Within ML-r²SCAN and HSE06, OsDy<sub>2</sub>LiO<sub>6</sub> (P2<sub>1</sub>/c) is found to have a total infrared intensity of 8814 km/mol.
Cu<sub>2</sub>In<sub>3</sub>AlLi<sub>2</sub>S<sub>8</sub> (P1) was studied in ML-r2SCAN, where its total infrared intensity equals 4385 km/mol.
Within ML-r²SCAN+rVV10 and r²SCAN, AuFr<sub>3</sub>O (P6<sub>3</sub>/mmc) is found to have a total infrared intensity of 1158 km/mol.
Within ML-r²SCAN+U and HSE06, MoTiY<sub>3</sub>LiO<sub>9</sub> (Pn-3m) is found to have a total infrared intensity of 17182 km/mol.
Within ML-r²SCAN+U and PBEsol+U, VTi<sub>2</sub>O<sub>5</sub> (C2/c) is found to have a total infrared intensity of 13817 km/mol.
Within ML-r²SCAN and HSE06, KSn2O6 (P-31m) is found to have a total infrared intensity of 3934 km/mol.
MgZnS2 (R3m) was studied in ML-r²SCAN+rVV10 and r²SCAN, where its total infrared intensity equals 1324 km/mol.
Na3Te3S2ClO4F2 (C2) was studied in ML-r2SCAN, where its total infrared intensity equals 6027 km/mol.